Task: estimate the ML-r2SCAN result for Ca3(SeO3)2I2 [C2/c] (remark: without LO-TO splitting).
Answer: ω_max(Γ) 856 cm^-1

Task: estimate the ML-r2SCAN result for RbBaTaO4 [P4/nmm] (remark: without LO-TO splitting).
Answer: ω_max(Γ) 772 cm^-1